{"formula": "Sn3Te4", "sg": "#166", "case": "Vac_Te× defect", "xc": "ML-r2SCAN+rVV10", "change of the net moment by a vacancy [μB]": -0.003}
{"formula": "gamma-Sr2GeSe4", "xc": "ML-r2SCAN+rVV10", "zero point energy [meV/atom]": 24.9}
{"formula": "CaPbI4", "sg": "#12", "xc": "ML-r2SCAN+rVV10 and r2SCAN", "total infrared intensity [km/mol]": 791}
{"formula": "LiGaSe2", "sg": "I-42d", "xc": "ML-r²SCAN", "vibrational free energy (200 K) [meV/atom]": 13.7}